According to ML-r2SCAN+rVV10 with HSE06 band edges, Fm-3m TaN(100) on I-42d AgInS2(101) (remark: this method failed a lab check) has an n-type SBH of 0.18 eV.
According to ML-r2SCAN+rVV10 with HSE06 band edges, tetragonal zinc tin arsenide (110) with a hexagonal yttrium disilicide (10-10) overlayer (remark: this method failed a lab check) has an n-type SBH of 0.10 eV.
At the ML-r2SCAN+rVV10 with HSE06 band edges level, cubic cadmium sulfide (111)A with a cubic nickel monoaluminide (110) overlayer (remark: this method failed a lab check) shows an n-type SBH of 0.41 eV.
According to ML-r2SCAN+rVV10 with HSE06 band edges, orthorhombic magnesium niobate (100) with a cubic aluminum(111) overlayer, lattice match 2 (remark: this method failed a lab check) has an n-type SBH of 1.11 eV.
At the ML-r2SCAN+rVV10 with HSE06 band edges level, cubic cadmium fluoride (111) with a cubic ZrMo2(100) overlayer, lattice match 2 (remark: this method failed a lab check) shows an n-type SBH of 0.21 eV.
At the ML-r2SCAN+rVV10 with HSE06 band edges level, tetragonal zinc germanium phosphide (110) with a tetragonal titanium diantimonide (112) overlayer (remark: this method failed a lab check) shows an n-type SBH of 1.13 eV.
According to ML-r2SCAN+rVV10 with HSE06 band edges, tetragonal CuPN2(110) with an orthorhombic Pt3Ge2(001) overlayer (remark: this method failed a lab check) has an n-type SBH of 2.20 eV.
At the ML-r2SCAN+rVV10 with HSE06 band edges level, orthorhombic Ag2GeS3(100) with a monoclinic hafnium tritelluride (001) overlayer (remark: this method failed a lab check) shows an n-type SBH of 0.79 eV.
According to ML-r2SCAN+rVV10 with HSE06 band edges, orthorhombic AlInN2(100) [wurtzite (11-20)] with a tetragonal zirconium dihydride (101) overlayer (remark: this method failed a lab check) has an n-type SBH of 0.38 eV.
At the ML-r2SCAN+rVV10 with HSE06 band edges level, cubic tetracalcium trialuminate (100) with a hexagonal titanium diboride (10-12) overlayer (remark: this method failed a lab check) shows an n-type SBH of 0.92 eV.
At the ML-r2SCAN+rVV10 with HSE06 band edges level, cubic lead selenide (110) with a cubic scandium trialuminide (100) overlayer (remark: this method failed a lab check) shows an n-type SBH of -0.34 eV.
At the ML-r2SCAN+rVV10 with HSE06 band edges level, P6/mmm YSi2(10-10) on I4/mmm SnF4(001) (remark: this method failed a lab check) shows an n-type SBH of 0.05 eV.